At the ML-HSE06 hybrid DFT level, cubic BaNd$_2$O$_4$ (barium neodymium oxide) (space group Fd-3m, no. 227) shows a high-frequency polarizability α$_∞$ of 15 Å³ per formula unit.
According to ML-r2SCAN+U and HSE06, trigonal PbInMoF$_6$ (lead indium molybdenum fluoride) (space group P-31c, no. 163) has a high-frequency polarizability α$_∞$ of 16 Å³ per formula unit.
According to ML-r2SCAN and PBEsol+U, tetragonal BaMn$_2$Sb$_2$ (barium manganese antimonide) (space group I4/mmm, no. 139) has a high-frequency polarizability α$_∞$ of 26 Å³ per formula unit.
At the ML-r2SCAN meta-GGA level, orthorhombic Mg$_3$In$_2$SeS$_5$ (space group Cmcm, no. 63) shows a high-frequency polarizability α$_∞$ of 36 Å³ per formula unit.
According to ML-HSE06 hybrid DFT, rhombohedral Sc$_2$TiAg$_2$As$_{12}$S$_{18}$ (space group R3m, no. 160) has a high-frequency polarizability α$_∞$ of 85 Å³ per formula unit.
According to ML-HSE06 hybrid DFT, Ba18GaSb12As3 (space group P21) has a high-frequency polarizability α$_∞$ of 85 Å³ per formula unit.
According to ML-HSE06 hybrid DFT, Ca2LuIn3O8 (space group P4/mmm) has a high-frequency polarizability α$_∞$ of 22 Å³ per formula unit.
At the ML-HSE06 hybrid DFT level, rhombohedral Ba$_6$HoSc(BO$_3$)$_6$ (space group R-3, no. 148) shows a high-frequency polarizability α$_∞$ of 44 Å³ per formula unit.
According to ML-HSE06 hybrid DFT, monoclinic SnN$_2$O$_4$ (space group C2/c, no. 15) has a high-frequency polarizability α$_∞$ of 10 Å³ per formula unit.
At the ML-r2SCAN and r2SCAN+rVV10 level, Zr8Se9S3O4 (space group Pmn21) shows a high-frequency polarizability α$_∞$ of 74 Å³ per formula unit.
At the ML-HSE06 hybrid DFT level, tetragonal KPb$_2$Br$_5$ (potassium lead bromide) (space group I4/mcm, no. 140) shows a high-frequency polarizability α$_∞$ of 32 Å³ per formula unit.
At the ML-r2SCAN and r2SCAN+rVV10 level, tetragonal BaLaSe$_2$F (space group P4/mmm, no. 123) shows a high-frequency polarizability α$_∞$ of 20 Å³ per formula unit.
At the ML-r2SCAN and r2SCAN+rVV10 level, orthorhombic Ag$_2$Be$_{17}$S$_{18}$ (silver beryllium sulfide) (space group Pmc2$_1$, no. 26) shows a high-frequency polarizability α$_∞$ of 63 Å³ per formula unit.
At the ML-r2SCAN and r2SCAN+rVV10 level, orthorhombic Ag$_2$GeSe$_2$S (space group Cmc2$_1$, no. 36) shows a high-frequency polarizability α$_∞$ of 25 Å³ per formula unit.
At the ML-HSE06 hybrid DFT level, monoclinic Zn$_3$Te$_2$S (space group Cc, no. 9) shows a high-frequency polarizability α$_∞$ of 24 Å³ per formula unit.
According to ML-r2SCAN meta-GGA, SrInGaO4 (space group P-1) has a high-frequency polarizability α$_∞$ of 11 Å³ per formula unit.
According to ML-r2SCAN meta-GGA, rhombohedral LiSr$_3$TaO$_6$ (lithium strontium tantalum oxide) (space group R-3c, no. 167) has a high-frequency polarizability α$_∞$ of 18 Å³ per formula unit.
At the ML-r2SCAN meta-GGA level, monoclinic Sn$_2$Te$_2$AsPF$_2$ (space group C2, no. 5) shows a high-frequency polarizability α$_∞$ of 36 Å³ per formula unit.
According to ML-HSE06 hybrid DFT, trigonal ZnGeWO$_6$ (space group P312, no. 149) has a high-frequency polarizability α$_∞$ of 12 Å³ per formula unit.
According to ML-HSE06 hybrid DFT, LuSi2O4 (space group I41/a) has a high-frequency polarizability α$_∞$ of 11 Å³ per formula unit.
At the ML-PBEsol+U level, tetragonal WCoSeO$_6$ (space group P4$_2$nm, no. 102) shows a high-frequency polarizability α$_∞$ of 16 Å³ per formula unit.
According to ML-HSE06 hybrid DFT, YNb3O9 (space group C2/m) has a high-frequency polarizability α$_∞$ of 23 Å³ per formula unit.
At the ML-HSE06 hybrid DFT level, orthorhombic Sr$_2$GdInS$_5$ (strontium gadolinium indium sulfide) (space group Cmc2$_1$, no. 36) shows a high-frequency polarizability α$_∞$ of 32 Å³ per formula unit.
According to ML-HSE06 hybrid DFT, trigonal SrMnGaO$_6$ (strontium manganese gallium oxide) (space group P312, no. 149) has a high-frequency polarizability α$_∞$ of 17 Å³ per formula unit.